formula & symmetry & method & ΘD [K] \\
\hline
trigonal SnGe2O3F2 & P31m & ML-DFT (r2SCAN) & 255 \\
orthorhombic Ta2W2C3 & Pmc21 & ML-DFT (r2SCAN) & 513 \\
hexagonal LaIr3AuB & P6/mmm & ML-DFT (r2SCAN) & 289 \\
Mn2Sb3O6Cl & P2/c & ML-r2SCAN+U & 244 \\
cubic PbHg2ZnF8 & Fd-3m & ML-DFT (r2SCAN) & 224 \\
tetragonal Y3InSi5Ge & P-4m2 & ML-DFT (r2SCAN) & 364 \\
tetragonal Al3VNi20Ge2N6 & P-4m2 & ML-DFT (r2SCAN) & 498 \\
CrZr(PO4)2 & P21/m & ML-r2SCAN+U & 444 \\